Estimates, from a fitted model

ML-estimated Young's modulus [GPa]
K4P24: 29
Ti0.39Nb0.58Sn0.03Pt0.03C0.97: 450
TiZnNi2Bi2: 110
TiCoAs: 240
Er2As7Pt12: 110
Tb2GaN3: 190
Ni0.1Cu0.9: 150
Ta4.72Nb0.28Si3: 320
AlN3Zr4: 270
EuGeRh [P-62m, No. 189]: 90
Ba0.95Sr0.05P2: 56
SmPtF7: 42
Pd0.03Pt0.97: 170
CoMo3H4N3: 190
BFe3N: 290
Hf0.65Ta0.11Mn0.048V0.192C: 420